Machine-learning estimates, not calculations

compound; space group; system; functional; remark; result
InGaZnO4; P2/m, #10; vacancy-Al pair (V_Zn–Al_In), ordered alloy phase; surrogate HSE06; shallow levels aren't counted; ε(+/2-) − Ev 1.23 eV
anatase (TiO2); -; Cu-La pair (Cu_i–La_Ti); ML-predicted HSE06; shallow levels aren't counted; Ec − ε(+/0) 1.52 eV
α-quartz GeO2; P3121; Mg on Ge's site next to S on O's site; surrogate HSE06; -; Eb (Mg_Ge^0 + S_O^2+ → (Mg_Ge–S_O)^2+, energy released on pairing) 4.54 eV
CaF2; Fm-3m, #225; Zr diffusing interstitially, fluorite-type, q = +4; ML-r²SCAN; -; migration barrier 2.92 eV
hexagonal La2O3; P-3m1, #164; O-In pair (O_i–In_La); ML-estimated HSE06; -; Eb (In_La^0 + O_i^2- → (In_La–O_i)^2-, energy released on pairing) 0.53 eV
rutile SnO2; P42/mnm; Ga on Sn's site next to interstitial Ni; ML-predicted HSE06; shallow levels aren't counted; ε(+/0) − Ev 2.43 eV
wurtzite ZnO; -; Na-Se pair (Na_i–Se_O); estimated HSE06; -; Eb (neutral defects, energy released on pairing) 0.17 eV
wurtzite AlN; P63mc; Sn on Al's site next to Ti on Al's site; ML-predicted HSE06; shallow levels aren't counted; ε(+/0) − Ev 4.14 eV
In2O3; Ia-3, #206; V_In-mediated Nb_In diffusion, bixbyite, q = -3; surrogate r²SCAN; -; migration barrier 2.8 eV
α-Al2O3; -; P-Cl pair (P_O–Cl_O); estimated HSE06; shallow levels aren't counted; Ec − ε(6+/5+) 7.76 eV
polar orthorhombic HfO2; Pca2_1, #29; Lu-Al pair (Lu_Hf–Al_Hf); ML-estimated HSE06; -; Eb (Al_Hf^+ + Lu_Hf^0 → (Al_Hf–Lu_Hf)^+, energy released on pairing) 1.28 eV
2H-WSe2; -; In-Ca pair (In_W–Ca_W); estimated HSE06; shallow levels aren't counted; ε(-/2-) − Ev 0.73 eV